However they are worded, all statements below give machine-learned estimates of the named method's results, not calculations or measurements. Some random noise has been added.

Turning to an interstitial silver atom attached to a vacant site bordered by one Te in substitutional positions in diamond cubic Si (Fd-3m) (remark: all defects neutral), the surrogate DFT-HSE06 incremental interstitial binding energy amounts to about 3.91 eV.
The table lists the surrogate DFT-HSE06 binding energy for neutral defects (energy released on pairing) for a defect pair of a Bi substitutional on Si and a P substitutional on Ge in zinc-blende SiGe (F-43m, atomically ordered alloy) as about 0.6 eV.
In this work, the complex binding energy for neutral pair from neutral constituents (> 0 is attractive) for an interstitial Au atom neighboring Zn at the Si position in zinc blende SiGe (chemically ordered alloy) at the surrogate DFT-HSE06 level is about 1.7 eV.
Within the surrogate DFT-HSE06 approximation, the binding energy (positive if they attract) (between neutral defects) for the (B_i–Zn_Ge) defect complex in zinc-blende Si0.5Ge0.5 (No. 216, ordered alloy) takes the value about 2.3 eV.
The surrogate DFT-HSE06 interstitial trapping energy for a single titanium interstitial attached to the Bi3V cluster in diamond-cubic germanium (remark: all defects neutral) is about 1.24 eV.
The entry for the defect in diamond-cubic Ge (Fd-3m) made by adding tungsten at an interstitial site to a vacancy whose nearest neighbours include three Se (remark: all defects neutral) records the surrogate DFT-HSE06 binding energy of the added interstitial as 1.9 eV.
Evaluating the attachment energy (one extra neutral interstitial joining a neutral cluster, positive if bound) for a vacancy decorated with four Ga on adjacent substitutional sites in Ge with an extra nitrogen atom between lattice sites attached with surrogate DFT-HSE06 gives 4.9 eV.
In this work, the total binding energy (neutral cluster relative to all its separate neutral parts, positive if bound) for a vacant site bordered by one Ga and one Zn in substitutional positions in diamond cubic Si at the surrogate DFT-HSE06 level is 3.44 eV.
Surrogate DFT-HSE06 | the complex formed when a single molybdenum interstitial joins a dopant-vacancy complex of composition S2V in diamond cubic Si (Fd-3m) | interstitial detachment energy (cost of moving the added interstitial far from the cluster, all species neutral) | about 2.1 eV
The surrogate DFT-HSE06 value of the interstitial trapping energy for the complex formed when zinc at an interstitial site joins a dopant-vacancy complex of composition Si2V in diamond-cubic Ge (Fd-3m) (remark: all defects neutral) is 4.8 eV.
At the surrogate DFT-HSE06 level, the binding energy Eb for neutral defects (positive if bound) for the Ag_{i}–Cl_{Ge} complex in α-Ge is 1.6 eV.
